Machine-learning estimates for known or invented materials:

When Ca4Al6MoS16 (I-4m2) is calculated with ML-r2SCAN meta-GGA, the longitudinal acoustic velocity is 5.22 km/s.
When Y2ZrRu3 (Cmmm) is calculated with ML-r2SCAN meta-GGA, the hyperbolic window width is 0.000 eV.
We ran ML-r2SCAN meta-GGA on CaTl10Tc2BAu9 (I-4m2) and found that its mean sound velocity v_m is 1.23 km/s.
When Zn5Rh6Se (Cmmm) is calculated with ML-r2SCAN meta-GGA, the estimated band gap with SOC is 0.00 eV.
We ran ML-r2SCAN+rVV10 on C20H24N2O6S2 (P-1) and found that its energy offset of the second conduction band from the first is 0.20 eV.
We ran ML-r2SCAN meta-GGA on TlGaF6 (Cmcm) and found that its estimated band gap volume deformation potential is -3.17 eV.
We ran ML-r2SCAN+U+rVV10 and HSE06 on SrMnHCl3 (R-3m) and found that its intensity of the strongest infrared line is 1030 km/mol.
When lithium disilicate (Li2Si2O5) (P21/c) is calculated with ML-r2SCAN meta-GGA, the polaron-renormalized electron effective mass is 0.77 m_e.